These calculated values have been blurred a little, so none is exact.

What does approximate HSE06 give for the charge-state transition level (+/0) referenced to the VBM of Mg_Al–Y_Al in corundum (Al2O3)? 0.6 eV.
Approximate r²SCAN predicts the grain-boundary segregation free energy ΔG_seg for Cd in hcp Co at 400 K to be about -0.30 eV.
The approximate r2SCAN+rVV10 result for the work of separation (WoS) of Pm-3m ScPd3(111) on R-3m Al4C3(0001) (remark: this method failed a lab check: work of separation) is about 1.88 J/m².
Going by approximate HSE06, the E_bind for neutral pair from neutral constituents (energy released on pairing) for C_S–Cl_S in molybdenite (MoS2) (P63/mmc) should be 1.04 eV.
In the approximate r2SCAN+rVV10 with HSE06 band edges description of the single-layer SnS2/Sn(101) interface (remark: this method failed a lab check: a barrier's change between two contacts, against spectra), the hole barrier height is about 2.03 eV.
For Al_Si–C_N in sinoite (Si2N2O), we find the approximate r²SCAN lowest energy found at a separation of 3.89 Å relative to the nearest-neighbor pair (charge state -2) to be about -0.89 eV.
[approximate HSE06] The highest saddle-point energy for solute jumps for O migration by the vacancy mechanism in C (Fd-3m, diamond-cubic, on C's site, paired with a vacancy of C, charge -1, unpaired electrons: 3) (remark: The lowest form's or the saddle's largest moves, in the smaller cell and then in HSE06, add up to over 0.8 Å, so HSE06's value is less sure; If the spin changes on the way, to 1 unpaired electrons, the barrier in r2SCAN could be as low as 4.81 eV; If the spin changes on the way, to 1 unpaired electrons, the barrier in HSE06 could be as low as 5.16 eV) is 6.0 eV.
At the approximate r²SCAN level, the lowest energy found at a separation of 4.36 Å relative to the nearest-neighbor pair (charge state -2) for Al on Si's site next to Sc on Si's site in 4H-SiC (P63mc) is about 0.0 eV.
